Surrogate-model predictions

According to ML-predicted HSE06, Cd on Hf's site next to Zr on Hf's site in monoclinic HfO2 in P21/c has a binding energy of the complex (energy released on pairing) for Cd_Hf′ + Zr_Hf^× -> (Cd_Hf-Zr_Hf)′ of 0.06 eV.

At the estimated HSE06 level, Li on Al's site next to a vacancy of Al in α-Al2O3 in R-3c shows a binding energy of the complex (energy released on pairing) for n-type limit, EF = Ec of -1.96 eV.

According to ML-HSE06, a complex of a magnesium-for-indium substitution and a silicon-for-oxygen substitution in monoclinic InGaZnO4 in P2/m (modeled as an ordered alloy) has a binding energy of the complex (energy released on pairing) for Mg_In′ + Si_O^•••••• -> (Mg_In-Si_O)^••••• of 3.14 eV.

According to ML-estimated HSE06, a complex of antisite carbon on the silicon sublattice and a tin-for-carbon substitution in 4H-SiC in P63mc has a binding energy of the complex (energy released on pairing) for C_Si^× + Sn_C^• -> (C_Si-Sn_C)^• of 2.18 eV.